Surrogate-model predictions

According to ML-estimated r²SCAN+rVV10, Pmna PdP2O6 (010) covered by I4/mmm WSi2 (101) (remark: this method failed a lab check: work of separation) has a work of separation of 1.1 J/m². At the ML-estimated r²SCAN+rVV10 level, Pnma GeS (100) covered by P21/c NdS2 (100) shows a work of separation of 0.46 J/m².